CsNaSnBr6(0001) surface [P312] (from the bulk band edges) was studied in ML-r2SCAN+rVV10, where its ionization energy equals 6.28 eV. Within ML-r2SCAN, Ba2CuAu(010) surface [Pmc21] is found to have a work function of 2.09 eV. Within ML-r2SCAN+rVV10, LiTlGaSbO6 [R3] is found to have a shear modulus of 69 GPa. Within ML-r2SCAN+rVV10 with HSE06 band edges, cubic BaZrO3 (110) with a rock-salt NdTe (100) overlayer, lattice match 3 (remark: this method failed a lab check; 4f levels left out) is found to have an electron barrier of 0.17 eV. Within ML-r2SCAN+rVV10, amorphous Te–Sn–P–O (21.5 at.% Te, 6.5 at.% Sn, 4.6 at.% P and 67.4 at.% O) (remark: a learned potential made the glass) is found to have a formation energy of -1.43 eV/atom. Within ML-r2SCAN+rVV10 with HSE06 band edges, monolayer phosphorene in contact with TiN (100) (remark: this method failed a lab check) is found to have an electron barrier of 0.11 eV. the AlAs (001)–WRh3 interface was studied in ML-r2SCAN with HSE06 band edges (remark: this method failed a lab check), where its electron barrier equals 0.95 eV. Within ML-r2SCAN, amorphous Ge87Cu13 oxide (remark: a learned potential made the glass) is found to have a static dielectric constant of 6.23. Within ML-r2SCAN+U, Ca9Nb2Si12Ag6TeO50 [P2] (remark: without LO-TO splitting) is found to have a highest zone-center phonon frequency of 1084 cm-1. Within ML-r2SCAN with HSE06 band edges, a F-for-O substitution in Bi2(SeO3)3 [P21/c] (at the defect's most favorable μ limit) (remark: further charges may be stable) is found to have a formation energy with Fermi level in mid gap of 0.78 eV. Within ML-r2SCAN with hybrid band edges, a-Nb0.8Mg0.2O1.89N0.21 in contact with SiGe3 (remark: a learned potential made the glass; this method failed a lab check) is found to have an electron barrier of 0.75 eV. a tetragonal BiOCl (001)/cubic VN (100) stack was studied in ML-r2SCAN+rVV10 (remark: this method failed a lab check), where its work of separation equals 0.54 J/m². TiRhTe [F-43m] was studied in ML-r2SCAN, where its estimated band gap equals 0.00 eV. An Al-for-Zn substitution in Cu3Zn2O5 [P222] was studied in ML-r2SCAN with HSE06 band edges (remark: further charges may be stable), where its transition level above valence band (+1/0) equals 2.20 eV. Rb4In2Ga4PoO10 [C2/m] was studied in ML-r2SCAN (remark: without LO-TO splitting), where its highest zone-center phonon frequency equals 762 cm-1. Within ML-r2SCAN+rVV10, a tetragonal Pb2ZrTiO6 (110) [perovskite (100)]/cubic SrS (100) stack (remark: this method failed a lab check) is found to have a work of separation of 1.29 J/m².